Formula & Theory & Remark & Formation energy [eV/atom] \\
\hline
a-In6Se50S44 & ML-r2SCAN+rVV10 & a learned potential made the glass & 0.0 \\
a-(In2O3)0.361(ZnO)0.395(MgO)0.245 & ML-r2SCAN+rVV10 & a learned potential made the glass & -1.9 \\
amorphous Ti37Al34P29 oxide & ML-r2SCAN+rVV10 & a learned potential made the glass & -3.0 \\
a-(HfO2)0.92(WO3)0.08 & ML-r2SCAN+rVV10 & a learned potential made the glass & -3.6 \\
a-As7Sb25Se22S46 & ML-r2SCAN+rVV10 & a learned potential made the glass & -0.1 \\
amorphous Mg89Sr11 alloy & ML-r²SCAN & a learned potential made the glass & 0.1 \\
amorphous Hf74Sc16Si10 oxide & ML-r2SCAN+rVV10 & a learned potential made the glass & -3.7 \\
amorphous Ta84Ti16 oxynitride with 55% N & ML-r2SCAN+rVV10 & a learned potential made the glass & -2.1 \\
amorphous Fe68Ni12Ta6B14 alloy & ML-r²SCAN & a learned potential made the glass & 0.0 \\
a-(ZnO)0.775(SiO2)0.178(Y2O3)0.047 & ML-r2SCAN+rVV10 & a learned potential made the glass & -2.1 \\
amorphous Fe72Co8Si5B15 alloy & ML-r²SCAN & a learned potential made the glass & 0.0 \\
a-As12P18Te15Se55 & ML-r2SCAN+rVV10 & a learned potential made the glass & 0.0 \\